# Neural-network predictions for possibly hypothetical materials (not first-principles results)

Calculations on Pd2Ga on InGaAs2(001) with ML-r2SCAN yield an interfacial energy of 0.84 J/m^2.

Calculations on a film of Ti$_2$Pd on InP(001) with ML-r2SCAN yield an interfacial energy of -0.42 J/m^2.

With ML-r2SCAN, we obtain for a film of ScIr$_2$ on Si(110) an interfacial energy of -0.52 J/m^2.

Calculations on a film of TaC on CdZnTe$_2$(110) with ML-r2SCAN yield an interfacial energy of 1.42 J/m^2.

With ML-r2SCAN, we obtain for Ti2AlC on H-terminated diamond(110) an interfacial energy of 0.80 J/m^2.

Calculations on a film of HfPt$_3$ on AlGaSb$_2$(110) with ML-r2SCAN yield an interfacial energy of 0.61 J/m^2.

With ML-r2SCAN, we obtain for Sc5Si3 on InAs(001) an interfacial energy of -0.56 J/m^2.

With ML-r2SCAN, we obtain for a film of Re$_3$B on diamond(110) an interfacial energy of 4.37 J/m^2.

With ML-r2SCAN, we obtain for Y2C on InGaP2(110) an interfacial energy of -1.78 J/m^2.

With ML-r2SCAN, we obtain for a film of Fe on diamond(111) an interfacial energy of 5.07 J/m^2.

Calculations on a film of NbSn$_2$ on Ge(111) with ML-r2SCAN yield an interfacial energy of 0.84 J/m^2.

Calculations on a film of Yb on diamond(110) with ML-r2SCAN yield an interfacial energy of 3.35 J/m^2.

Calculations on a film of TaV$_2$ on 3C-SiC(110) with ML-r2SCAN yield an interfacial energy of 1.42 J/m^2.

With ML-r2SCAN, we obtain for Au3Cu on InP(110) an interfacial energy of 0.55 J/m^2.

Calculations on a film of YS on O-terminated diamond(001) with ML-r2SCAN yield an interfacial energy of -5.15 J/m^2.

Calculations on a film of LaTe on GaP(001) with ML-r2SCAN yield an interfacial energy of 0.33 J/m^2.

Calculations on YB2 on Ga2AsSb(001) with ML-r2SCAN yield an interfacial energy of 0.34 J/m^2.

Calculations on a film of ZrAg on β-Ga$_2$O$_3$(-201) with ML-r2SCAN yield an interfacial energy of -3.55 J/m^2.

Calculations on a film of TiNi on CdTe(110) with ML-r2SCAN yield an interfacial energy of 0.54 J/m^2.

Calculations on a film of Sc$_3$In on InGaAs$_2$(001) with ML-r2SCAN yield an interfacial energy of -1.59 J/m^2.

With ML-r2SCAN, we obtain for PtZn on GaSb(001) an interfacial energy of 0.58 J/m^2.

Calculations on a film of TaV$_2$ on InAlAs$_2$(110) with ML-r2SCAN yield an interfacial energy of 0.44 J/m^2.

With ML-r2SCAN, we obtain for a film of Ti$_2$Cu$_3$ on GaSb(001) an interfacial energy of 0.16 J/m^2.

With ML-r2SCAN, we obtain for a film of AgZn on Si(001), with C segregation an interfacial energy of 1.14 J/m^2.